Estimated by a model fitted to DFT

| formula | method | remark | work of separation W_sep [J m-2] |
|---|---|---|---|
| film of VIr3(100) on Ti3AlN(100) | estimated r2SCAN+rVV10 | - | 5.08 |
| P63/mmc CaIn2P2(0001) on I4/mmm Li2CN2(101) | estimated r2SCAN+rVV10 | - | 0.55 |
| film of AlTi4N3(0001) on NbRh3(111) | estimated r2SCAN+rVV10 | - | 5.44 |
| Pmmn Cu3Ge(100) on C2/c CaAl4O7(100) | estimated r2SCAN+rVV10 | this method failed a lab check: work of separation | 0.66 |